Approximate values from a learned model for materials that may not exist

| crystal | functional | remark | n-type barrier height [eV] |
|---|---|---|---|
| PtP2(100) covered by Cs(110) | ML-r2SCAN+rVV10 with HSE06 band edges | this method failed a lab check | 0.90 |
| CeO2(111) covered by Ti2GaC(0001) | ML-r2SCAN+rVV10 with HSE06 band edges | this method failed a lab check | 0.74 |
| InGaSb2(100) [zincblende (110)] covered by YSi(111) | ML-r2SCAN+rVV10 with HSE06 band edges | this method failed a lab check | -0.04 |
| Na2Te(111) covered by TiN(100) | ML-r2SCAN+rVV10 with HSE06 band edges | this method failed a lab check | 0.61 |
| Fm-3m ZrN(100) on Imm2 SrSi6N8(100) | ML-r2SCAN+rVV10 with HSE06 band edges | this method failed a lab check | 1.81 |
| Si(110) covered by LiZn(100), coincidence cell 4 | ML-r2SCAN+rVV10 with HSE06 band edges | this method failed a lab check | 0.57 |
| AgAlS2(103) covered by TaIr3(100) | ML-r2SCAN+rVV10 with HSE06 band edges | this method failed a lab check | 1.59 |
| SrMg2As2(10-11) covered by Na(110) | ML-r2SCAN+rVV10 with HSE06 band edges | this method failed a lab check | 0.43 |
| SiC(110) (F-43m) covered by Nb2Se3(10-1) | ML-r2SCAN+rVV10 with HSE06 band edges | this method failed a lab check | 0.65 |
| BaTe(100) covered by TmTl(100) | ML-r2SCAN+rVV10 with HSE06 band edges | this method failed a lab check; 4f levels left out | 0.02 |
| Pm-3m PdCu3(111) on R-3m Al2Se3(0001) | ML-r2SCAN+rVV10 with HSE06 band edges | this method failed a lab check | 0.01 |
| Cs2ZrCl6(100) covered by BaAg2(011) | ML-r2SCAN+rVV10 with HSE06 band edges | this method failed a lab check | 0.39 |
| RuAl2(111) covered by NbIr3(100) | ML-r2SCAN+rVV10 with HSE06 band edges | this method failed a lab check | 0.86 |
| Pm-3m TiRu(100) on F-43m ZnS(110) | ML-r2SCAN+rVV10 with HSE06 band edges | this method failed a lab check | 1.22 |
| Te3SeO8(001) covered by Al(100) | ML-r2SCAN+rVV10 with HSE06 band edges | this method failed a lab check | 1.08 |
| P42/n Hf3Ge(100) on P-3m1 SrMg2As2(0001) | ML-r2SCAN+rVV10 with HSE06 band edges | this method failed a lab check | 0.47 |
| Ca4P2O(101) covered by Au(111) | ML-r2SCAN+rVV10 with HSE06 band edges | this method failed a lab check | 1.15 |
| Cu2CdSiTe4(110) covered by NbSe3(001) | ML-r2SCAN+rVV10 with HSE06 band edges | this method failed a lab check | 0.74 |
| CaGa4O7(110) covered by NiSi(011) | ML-r2SCAN+rVV10 with HSE06 band edges | this method failed a lab check | 0.47 |
| CaO(100) covered by B13C2(01-12), coincidence cell 2 | ML-r2SCAN+rVV10 with HSE06 band edges | this method failed a lab check | 1.61 |
| cubic PbTiO3(100) covered by Cs(100) | ML-r2SCAN+rVV10 with HSE06 band edges | this method failed a lab check | 0.08 |
| BeTe(110) covered by Co2Si(101) | ML-r2SCAN+rVV10 with HSE06 band edges | this method failed a lab check | 1.32 |
| Tm2O3(110) covered by Cu6Sn5(100) | ML-r2SCAN+rVV10 with HSE06 band edges | this method failed a lab check; 4f levels left out | 2.23 |
| Ba2Ge(100) (Pnma) covered by ThIr5(0001) | ML-r2SCAN+rVV10 with HSE06 band edges | this method failed a lab check | 0.23 |
| cubic HfO2(110) covered by PtSn2(111) | ML-r2SCAN+rVV10 with HSE06 band edges | this method failed a lab check | 2.01 |
| HgCdTe2(112) [zincblende (110)] covered by CoB(001) | ML-r2SCAN+rVV10 with HSE06 band edges | this method failed a lab check | -0.37 |
| K2Se(110) covered by V8N(100), coincidence cell 3 | ML-r2SCAN+rVV10 with HSE06 band edges | this method failed a lab check | 0.06 |
| ZnGa7(010) (Imma) covered by YB6(110) | ML-r2SCAN+rVV10 with HSE06 band edges | this method failed a lab check | 0.67 |
| BaSiO3(001) covered by cubic TaN(100) | ML-r2SCAN+rVV10 with HSE06 band edges | this method failed a lab check | 0.88 |
| SiO2(101) (P4_12_12) covered by WSi2(110) | ML-r2SCAN+rVV10 with HSE06 band edges | this method failed a lab check | 3.19 |
| cubic C(110) covered by HoMg(100), coincidence cell 3 | ML-r2SCAN+rVV10 with HSE06 band edges | this method failed a lab check; 4f levels left out | 4.27 |
| CaTiO3(001) covered by Sb2Te(0001) | ML-r2SCAN+rVV10 with HSE06 band edges | this method failed a lab check | 0.95 |